In place of calculations or measurements, all entries below give a machine-learned model's estimate of what the named method would yield. Some random noise has been added.

Result for the nearest-neighbour pair of Sn occupying one Ge site and the Bi_Ge substitutional defect in Ge (Fd-3m) (remark: all defects neutral), ML-estimated HSE06 level, defect-pair binding energy: 0.6 eV.
In ML-estimated HSE06, the pair dissociation energy (energy needed to split the neutral pair into isolated neutral defects) associated with a substitutional P atom paired with Ba on the Si sublattice at nearest-neighbour distance in Si is 2.12 eV.
For O substituting for Ge next to the Cr-on-Ge substitution in SiGe (F-43m), ML-estimated HSE06 gives the complex binding energy (sum of the two neutral formation energies minus that of the neutral pair) as 0.9 eV.
The predicted pair binding energy (energy of the isolated neutral defects minus that of the neutral pair) for germanium with a single Be atom replacing Ge sitting right next to Au occupying one Ge site, using ML-estimated HSE06, is 0.7 eV.
Going by ML-estimated HSE06, the binding energy for the nearest-neighbour pair of vanadium at an interstitial site and an extra F atom between lattice sites in silicon (remark: all defects neutral) should be about 0.6 eV.
In the ML-estimated HSE06 description of the Zr-on-Si substitution as a nearest neighbour of an interstitial S atom in SiGe, ordered as zinc blende (the real alloy is random) (remark: all defects neutral), the pair binding energy is about 1.81 eV.
For the 1NN complex of an interstitial Nb atom with a single Nb atom replacing Ge in SiGe, ML-estimated HSE06 gives the neutral-pair binding energy as 1.5 eV.
For Hf at an interstitial site directly beside substitutional Sc on the Si site in SiGe, ordered as zinc blende (the real alloy is random), ML-estimated HSE06 gives the neutral complex binding energy as 2.06 eV.
The incremental binding energy (separate cluster and interstitial minus the combined complex, all neutral) that ML-estimated HSE06 assigns to Cr at an interstitial site bound to the P3V complex in Ge (Fd-3m) is 3.4 eV.
Turning to the N_i defect and a single O interstitial in adjacent positions in the Si (Fd-3m) lattice, the ML-estimated HSE06 binding energy (cost of moving the two defects far apart, all species neutral) amounts to 1.0 eV.
ML-estimated HSE06 pair dissociation energy (energy needed to split the neutral pair into isolated neutral defects) for substitutional Nb on the Si site adjacent to the Li_i defect in SiGe (F-43m): 0.49 eV.
Evaluating the stepwise interstitial binding energy for interstitial S held at a cluster of one Be substituted next to a vacancy in germanium (remark: all defects neutral) with ML-estimated HSE06 gives 4.5 eV.
